Formula & Symmetry & Case & Theory & Remark & (-1/0) acceptor level above the valence band [eV] \\
\hline
KEr2CuSe4 & Cmcm & Se vacancy & ML-DD-RSH-CAM & further charges may be stable; 4f levels left out & 2.3 \\
triclinic SrSb$_{2}$F$_{12}$ & P$\bar{1}$ & Fe substitutional on Sb (Fe$_\text{Sb}$) & ML-r2SCAN+rVV10 with HSE06 band edges & further charges may be stable & 3.9 \\
arsenopyrite FeAsS & - & As vacancy (V$_\text{As}$) & ML-r2SCAN with HSE06 band edges & further charges may be stable & 0.9 \\
orthorhombic (H$_{3}$O)LiSO$_{4}$ & Pna2$_{1}$ & F substitutional on O (F$_\text{O}$) & ML-HSE06 & further charges may be stable & 4.0 \\
tetragonal GeS$_{2}$ & I$\bar{4}$2d & N substitutional on Ge (N$_\text{Ge}$) & ML-r2SCAN with HSE06 band edges & further charges may be stable & 1.9 \\
perovskite BiInO$_{3}$ & Pna2$_{1}$ & N substitutional on O (N$_\text{O}$) & ML-r2SCAN with HSE06 band edges & further charges may be stable & 1.1 \\
monoclinic K$_{6}$W$_{3}$O$_{8}$(CO$_{3}$)$_{4}$ & C2/c & In substitutional on C (In$_\text{C}$) & ML-r2SCAN with HSE06 band edges & further charges may be stable & 2.5 \\
CsAsSe2 & Pbca & O on As's site & ML-r2SCAN+rVV10 with HSE06 band edges & further charges may be stable & 0.7 \\
triclinic Ca$_{7}$Cd(O$_{2}$)$_{8}$ & P1 & Ca vacancy (V$_\text{Ca}$) & ML-HSE06 & further charges may be stable & 1.0 \\
monoclinic TiO$_{2}$ & P2$_{1}$/c & Cr substitutional on Ti (Cr$_\text{Ti}$) & ML-HSE06 & further charges may be stable & 1.5 \\
orthorhombic Mg$_{2}$InPN$_{4}$ & Pmn2$_{1}$ & Li substitutional on Mg (Li$_\text{Mg}$) & ML-r2SCAN with HSE06 band edges & further charges may be stable & 1.0 \\
trigonal GeSi$_{3}$O$_{8}$ & P3$_{2}$21 & Sb substitutional on Ge (Sb$_\text{Ge}$) & ML-DD-RSH-CAM & further charges may be stable & 6.5 \\
CdP4 & P21/c & C on P's site & ML-HSE06 & further charges may be stable & 0.0 \\
monoclinic LaAs$_{2}$ & P2$_{1}$/c & O substitutional on As (O$_\text{As}$) & ML-r2SCAN+rVV10 with HSE06 band edges & further charges may be stable & 0.0 \\
tetragonal Li$_{8}$N$_{2}$Se & I4$_{1}$md & O substitutional on N (O$_\text{N}$) & ML-r2SCAN with HSE06 band edges & further charges may be stable & 3.0 \\
Hf2ON2 & I4/mmm & Fe on Hf's site & ML-HSE06 & further charges may be stable & 0.7 \\
monoclinic CaY$_{2}$Ag$_{2}$O$_{5}$ & P2$_{1}$/m & O vacancy (V$_\text{O}$) & ML-DD-RSH-CAM & further charges may be stable & 4.1 \\
orthorhombic SiSeS & Cmmm & Al substitutional on Si (Al$_\text{Si}$) & ML-r2SCAN+rVV10 with HSE06 band edges & further charges may be stable & 1.0 \\
monoclinic IrSiS & P2$_{1}$/c & P substitutional on S (P$_\text{S}$) & ML-r2SCAN with HSE06 band edges & further charges may be stable & 0.1 \\
ZnMo2O7 & P21 & interstitial H & ML-DD-RSH-CAM & further charges may be stable & 6.3 \\
orthorhombic BaMgO$_{2}$ & Cmcm & N substitutional on O (N$_\text{O}$) & ML-HSE06 & further charges may be stable & 2.5 \\
triclinic Ga$_{3}$Mo$_{4}$O$_{16}$F & P$\bar{1}$ & F-on-O antisite (F$_\text{O}$) & ML-HSE06 & further charges may be stable & 4.8 \\
bytízite (Cu$_{3}$SbSe$_{3}$) & - & Co substitutional on Cu (Co$_\text{Cu}$) & ML-r2SCAN with HSE06 band edges & further charges may be stable & 1.1 \\
monoclinic Rb$_{2}$Li$_{2}$PbO$_{4}$ & C2/m & O interstitial (O$_\text{i}$) & ML-HSE06 & further charges may be stable & 2.3 \\